| formula | symmetry | theory | predicted bandgap energy [eV] |
|---|---|---|---|
| AgPdAs2Se4 | C2 | ML-HSE06 hybrid DFT | 0.0 |